Wherever a method is named below, the value is a machine-learned estimate of what it would give, not a calculation or measurement. Some random noise has been added.

What does estimated HSE06 give for the binding energy E_b (neutral defects, energy released on pairing) of the Br-W pair (Br_Ge–W_Ge) in diamond-cubic germanium? 1.8 eV.
The estimated HSE06 functional places the binding energy (isolated defects minus complex) for neutral defects for the H–Nb complex (H_i–Nb_Si) in Si (elemental silicon) at 1.4 eV.
Estimated HSE06 predicts the complex binding energy (neutral pair from neutral constituents, energy released on pairing) for Sc on Ge's site next to interstitial Al in zinc-blende SiGe (F-43m, an ordered alloy) to be 4.03 eV.
The binding energy of the complex for neutral pair from neutral constituents (energy released on pairing) obtained with estimated HSE06 for Bi on Si's site next to interstitial Zn in diamond cubic Si (Fd-3m) is 0.34 eV.
Entry for the complex formed when an extra Pd atom between lattice sites joins a vacant site bordered by one Zn in substitutional positions in diamond-cubic Ge: estimated HSE06 interstitial trapping energy (energy before capture minus energy after, neutral charge states throughout) = 2.94 eV.
The entry for a vacancy decorated with two B and one Mg on adjacent substitutional sites in diamond-cubic Ge (Fd-3m, #227) records the estimated HSE06 vacancy-dopant cluster binding energy (amount by which the neutral cluster lies below all its isolated neutral parts) as 1.6 eV.
Estimated HSE06 predicts the binding energy of the complex (> 0 is attractive) for neutral defects for tellurium on a lattice site paired with nitrogen on a lattice site in diamond-cubic germanium (Fd$\bar{3}$m) to be 2.1 eV.
